Estimated by a model fitted to DFT

| Compound | Functional | W$_{sep}$ [J/m^2] |
|---|---|---|
| film of Zr$_2$Si(001) (I4/mcm) on MoSi$_2$(001) (I4/mmm) | ML-estimated r2SCAN+rVV10 | 4.25 |